Compound; Functional; Barrier height for holes going from SrNb2O6 to ScAl3N4 [eV]
P21/c SrNb2O6(101) on Cm ScAl3N4(010) [wurtzite (11-20)]; ML-r2SCAN+rVV10 with HSE06 band edges; -1.63